Estimated by a model fitted to DFT

{"formula": "La(001)/N-terminated TaN(11−21) (ε-TaN structure)", "xc": "ML-predicted r2SCAN+rVV10", "remark": "this method has passed no lab check, and failed one on pairs that react", "W_sep [J/m²]": 3.14}
{"formula": "Zr(0001)/GeO2(0001) (quartz structure)", "xc": "ML-predicted r2SCAN+rVV10", "remark": "this method failed a lab check: a work of adhesion's change between two substrates", "W_sep [J/m²]": 2.14}
{"formula": "Im-3m V(110) on I41/amd LuVO4(110)", "xc": "ML-predicted r2SCAN+rVV10", "remark": "this method failed a lab check: work of separation", "W_sep [J/m²]": 2.6}
{"formula": "Fm-3m NiSi2(111) on Cmcm LaRh(010)", "xc": "ML-predicted r2SCAN+rVV10", "W_sep [J/m²]": 2.3}
{"formula": "P63/mmc Ti3AlC2(0001) with a Pm-3m RuAl(111) overlayer", "xc": "ML-predicted r2SCAN+rVV10", "W_sep [J/m²]": 5.02}
{"formula": "Fm-3m RbI(110) with an Im-3m Li(110) overlayer", "xc": "ML-predicted r2SCAN+rVV10", "remark": "this method failed a lab check: work of separation", "W_sep [J/m²]": 0.31}
{"formula": "R3m NiS(10-11) on Fm-3m Ni(100)", "xc": "ML-predicted r2SCAN+rVV10", "W_sep [J/m²]": 3.05}
{"formula": "C2/m As2Te3(001) with a Cmcm NiB(111) overlayer", "xc": "ML-predicted r2SCAN+rVV10", "remark": "this method failed a lab check: work of separation", "W_sep [J/m²]": 0.83}